Approximate values from a learned model for materials that may not exist

K3MnO3 (No. 63) was studied in ML-r2SCAN+U, where its bulk modulus equals 44.6 GPa. the Zn5In3(21-30) surface (No. 193) was studied in ML-r2SCAN+rVV10, where its work function equals 4.18 eV. Ru4Si3 (001) on SmSI (0001) was studied in ML-r2SCAN+rVV10 with HSE06 band edges (remark: this method failed a lab check; 4f levels left out), where its electron barrier equals 0.58 eV. Within ML-r2SCAN+rVV10, the (100) surface of NaTaO3 (Pmc21) is found to have an ionization energy of 5.72 eV. Within ML-r2SCAN+rVV10, AgIn4GaTe8 (No. 111) (remark: without LO-TO splitting) is found to have a highest zone-center phonon of 208 cm⁻¹. a Pd (110) contact to h-BN monolayer was studied in ML-r2SCAN+rVV10 with HSE06 band edges (remark: this method failed a lab check), where its electron barrier equals 2.69 eV. Within ML-r2SCAN meta-GGA, the (101) surface of Be2InSi2N5 (Pc) is found to have an ionization energy of 5.52 eV. Sr12In3Ag7Pd3Au4 (I4/mmm) was studied in ML-r2SCAN meta-GGA, where its shear modulus equals 17.7 GPa. crystalline Sc/amorphous ZrO2, with 7 interfacial O atoms per nm² was studied in ML-r2SCAN meta-GGA (remark: a learned potential made the glass; this method failed a lab check), where its effective work function equals 3.43 eV. A neutral carbon vacancy in Hf2TiCr12B2C2 (No. 65) (carbon chemical potential at its upper limit) was studied in ML-DFT-LDA, where its formation energy equals 2.34 eV. Within ML-r2SCAN meta-GGA, Ba2TlSn3Hg3F18 (No. 41) is found to have a predicted band gap of 0.00 eV. Within ML-r2SCAN meta-GGA, the GaFeO3(001) surface (No. 12) (from the bulk band edges) is found to have an ionization energy of 7.59 eV. Within ML-HSE06 hybrid DFT, a-Ge0.97La0.03O1.013N0.648 (remark: a learned potential made the glass) is found to have a predicted gap with tail states of 3.37 eV. a Co (10-10) contact to ZrNCl monolayer was studied in ML-r2SCAN+rVV10, where its unrelaxed work of separation equals 0.44 J/m². Within ML-r2SCAN meta-GGA, KTlCO3 (P-3m1) is found to have a hole mass of 2.27 m_e. RuPt2P6 (No. 74) was studied in ML-r2SCAN meta-GGA, where its phonon-limited resistivity at 300 K equals 35.5 μΩ cm. Within ML-r2SCAN meta-GGA, Rh2Zn2Ge (No. 127) is found to have a predicted band gap of 0.00 eV. a-La0.68Zr0.32O0.955N0.47 was studied in ML-r2SCAN+rVV10 (remark: a learned potential made the glass), where its Young's modulus equals 85 GPa. Within ML-r2SCAN+rVV10 with HSE06 band edges, a BaSi2O5 (100)/cubic CdSe (111)A junction, coincidence cell 2 is found to have a valence offset (film less substrate) of -2.41 eV. Within ML-r2SCAN with HSE06 band edges, sulfur-site fluorine in AgBi2InS5 (No. 36) (remark: further charges may be stable) is found to have a transition level above valence band (+1/0) of 1.61 eV. Within ML-r2SCAN meta-GGA, LaTmO2Te (Cm) is found to have a formation energy of -3.31 eV per atom. Within ML-HSE06+SOC, GaAs0.5625P0.4375/AlAs0.8125P0.1875 on GaAs(001) (remark: this method failed a lab check) is found to have an electron barrier from the first layer into the second of -0.25 eV. Within ML-r2SCAN with hybrid band edges, amorphous Nb0.6Sc0.4O1.8N0.2/InSb (remark: a learned potential made the glass; this method failed a lab check) is found to have an electron barrier of 1.90 eV. amorphous 97HfO2-3TiO2 (mol%) was studied in ML-r2SCAN+rVV10 (remark: a learned potential made the glass), where its density equals 9.40 g/cm³. Within ML-DFT (PBEsol), the (301) surface of Y7InN7 (I4/mmm) is found to have a work function of 2.50 eV. Within ML-HSE06 hybrid DFT, titanium-site niobium in Sm4Hf3TiO14 (No. 123) (remark: further charges may be stable; 4f levels left out) is found to have a transition level above valence band (+1/0) of 3.59 eV. Within ML-r2SCAN+rVV10, C2/m Hf2Te(001) on Im-3m Ta(110) (remark: this method failed a lab check) is found to have a work of separation of 2.37 J/m². Ac2BVO6 (No. 5) was studied in ML-r2SCAN+U, where its formation energy equals -3.33 eV per atom. Within ML-r2SCAN with HSE06 band edges, AuCu deposited on diamond (001) (remark: this method failed a lab check) is found to have an electron barrier of 4.42 eV. Ce8Pt2HfO20 (No. 5) was studied in ML-r2SCAN+U, where its hole mass equals 5.3 m_e. Within ML-r2SCAN meta-GGA, the SrMgSbF(010) surface (No. 2) is found to have an ionization energy of 3.63 eV. Within ML-r2SCAN+rVV10, amorphous Si68Na23Zr9 oxide (remark: a learned potential made the glass) is found to have a formation energy of -2.94 eV/atom.